## ordered Cd₀.₂₅Zn₀.₇₅SiAs₂ in P4̄
ML-DFT (r2SCAN) results
mh*: 0.4 mₑ

## Cs2LiGa3F12 in R-3m
ML-r²SCAN+U results
mh*: 14 mₑ